Estimates, from a fitted model

For each compound: ML-estimated transverse sound velocity [m/s]; ML-estimated formation enthalpy [eV/at.]; ML-estimated volume per atom [Å³]; ML-estimated thermal conductivity λ [W/(cm K)]
Ca0.2Sr0.8H2O2 (P-3m1) = 2700, -2.0, 11.57, 0.0483
MnSn (Pbca) = 2400, -0.08, 18.53, 0.085
aluminum nickel selenide (AlNi3Se2) = 2200, -0.55, 15.50, 0.128
barium nickel diphosphate = 2900, -2.6, 12.75, 0.0244
calcium beryllium antimonide (CaBe2Sb2) = 2700, -0.43, 21.7, 0.073
silver bismuth oxide (AgBiO2) = 1500, -0.8, 17.52, 0.0175
Ce-La-Al compound Ce0.7La15.3Al13 = 2300, -0.45, 28.0, 0.0128
HfOSb = 2400, -2.0, 18.13, 0.125
Cr2S0.5O2.5 = 4300, -2.1, 10.58, 0.065
potassium zinc copper antimonide (K8Zn16.55Cu1.45Sb28) (Pm-3n) = 1900, -0.25, 28.1, 0.0127
Sr2CaSb2 (P-3m1) = 2100, -1.2, 36.4, 0.0179
yttrium aluminum indium oxide (Y3Al3.5In1.5O12) = 4200, -3.4, 11.60, 0.0494
Sr0.03Ba0.97SO4 = 2200, -2.5, 14.36, 0.0226
Cu2.93Tl0.07SbSe4 = 2000, -0.23, 22.8, 0.0246
molybdenum tin telluride (MoSnTe3) = 1700, -0.26, 28.2, 0.0135
Nd2SrCoO5 (Immm) = 3000, -3.0, 14.02, 0.0187